Surrogate-model predictions for real and hypothetical materials (not calculations):

Ba$_2$OTe(001) covered by Ca$_3$PN(110); ML-r2SCAN+rVV10 (remark: this method failed a lab check); separation work: 0.46 J m⁻²
LiCl(100) covered by AcH$_2$(111); ML-r2SCAN+rVV10 (remark: this method failed a lab check); separation work: 0.47 J m⁻²
F-43m BP(110) on P3121 Te(10-10); ML-r2SCAN+rVV10 (remark: this method failed a lab check); separation work: 0.84 J m⁻²
cubic ZnS(110) covered by W$_2$C(101); ML-r2SCAN+rVV10 (remark: this method failed a lab check); separation work: 2.16 J m⁻²
Cu$_3$VSe$_4$(110) covered by BeO(10$\bar{1}$0); ML-r2SCAN+rVV10 (remark: this method failed a lab check); separation work: 0.58 J m⁻²
SnO$_2$(100) covered by KLuS$_2$(0001); ML-r2SCAN+rVV10 (remark: this method failed a lab check); separation work: 0.49 J m⁻²
SnF$_3$(100) covered by TiN(100), lattice match 2; ML-r2SCAN+rVV10 (remark: this method failed a lab check); separation work: 0.97 J m⁻²
TaIr$_3$(100) covered by PbS(110); ML-r2SCAN+rVV10 (remark: this method failed a lab check); separation work: 2.76 J m⁻²
R-3m Sb(0001) on P-1 Te3SeO8(001); ML-r2SCAN+rVV10 (remark: this method failed a lab check); separation work: 0.22 J m⁻²
PtAl(100) covered by Nb(110); ML-r2SCAN+rVV10 (remark: this method failed a lab check); separation work: 3.60 J m⁻²
P63/mcm Zr5Si3(10-10) on Fm-3m TiC(100); ML-r2SCAN+rVV10 (remark: this method failed a lab check); separation work: 3.30 J m⁻²
ZnRh$_2$O$_4$(100) covered by hexagonal Si$_3$N$_4$(0001); ML-r2SCAN+rVV10 (remark: this method failed a lab check); separation work: 3.94 J m⁻²
BeTe(110) covered by CdZnTe$_2$(112) [zincblende (110)]; ML-r2SCAN+rVV10 (remark: this method failed a lab check); separation work: 0.44 J m⁻²
Fd-3m NdMg2(100) on Pm-3m Pd3Sn(100); ML-r2SCAN+rVV10 (remark: this method failed a lab check); separation work: 3.50 J m⁻²
In$_2$Se$_3$(10$\bar{1}$0) covered by Nb$_3$Sn(100), lattice match 2; ML-r2SCAN+rVV10 (remark: this method failed a lab check); separation work: 2.37 J m⁻²
PbI$_2$(0001) [4H polytype] covered by BaB$_2$Se$_6$(001); ML-r2SCAN+rVV10 (remark: this method failed a lab check); separation work: 0.19 J m⁻²
TeO$_2$(100) covered by Mg(0001); ML-r2SCAN+rVV10 (remark: this method failed a lab check); separation work: 3.41 J m⁻²
BaZrO$_3$(100) covered by NaBr(100), lattice match 2; ML-r2SCAN+rVV10 (remark: this method failed a lab check); separation work: 0.72 J m⁻²
CaCl$_2$(110) covered by Ga(100); ML-r2SCAN+rVV10 (remark: this method failed a lab check); separation work: 0.27 J m⁻²
MgTa$_2$O$_6$(101) covered by TaC(100); ML-r2SCAN+rVV10 (remark: this method failed a lab check); separation work: 1.15 J m⁻²
Fd-3m Si(110) on I4/mmm Ca4Bi2O(001); ML-r2SCAN+rVV10 (remark: this method failed a lab check); separation work: 0.93 J m⁻²
HgCl$_2$(0001) (P6$_3$mc) [4H polytype] covered by Si(110); ML-r2SCAN+rVV10 (remark: this method failed a lab check); separation work: 0.74 J m⁻²
MgGeAs$_2$(100) covered by CoGa$_3$(111); ML-r2SCAN+rVV10 (remark: this method failed a lab check); separation work: 1.62 J m⁻²
NiSb(0001) covered by Pd(111), lattice match 4; ML-r2SCAN+rVV10 (remark: this method failed a lab check); separation work: 3.62 J m⁻²
P4/nmm TaMoN(001) on P4mm BaTiO3(110); ML-r2SCAN+rVV10 (remark: this method failed a lab check); separation work: 1.45 J m⁻²
P21/m MoTe2(001) on Ia-3 La2O3(110); ML-r2SCAN+rVV10 (remark: this method failed a lab check); separation work: 0.38 J m⁻²
Zr$_5$Al$_3$C(0001) covered by In(101); ML-r2SCAN+rVV10 (remark: this method failed a lab check); separation work: 2.50 J m⁻²
P-62m Pd2Si(10-10) on Fm-3m PbS(100); ML-r2SCAN+rVV10 (remark: this method failed a lab check); separation work: 1.21 J m⁻²
Ti$_2$AlN(10$\bar{1}$0) covered by Y$_3$Ge$_4$(001); ML-r2SCAN+rVV10 (remark: this method failed a lab check); separation work: 1.68 J m⁻²
CsCl(110) covered by SrO(100); ML-r2SCAN+rVV10 (remark: this method failed a lab check); separation work: 0.33 J m⁻²
orthorhombic perovskite BaTiO$_3$(100) covered by MgF$_2$(101); ML-r2SCAN+rVV10 (remark: this method failed a lab check); separation work: 1.13 J m⁻²
Ba$_3$SiO$_5$(001) covered by Si(100); ML-r2SCAN+rVV10 (remark: this method failed a lab check); separation work: 1.54 J m⁻²